scheelite-structured BaWO4(001)/Sn(100) interface; ML-r2SCAN+rVV10 with HSE06 band edges; Schottky barrier to the conduction band: 2.1 eV
Ga2O3 (gallium sesquioxide) (No. 12), substitutional hydrogen impurity at the oxygen site (H_O); ML-DFT (r2SCAN) (remark: further charges may be stable); (-1/0) defect level above the top of the valence band: 4.1 eV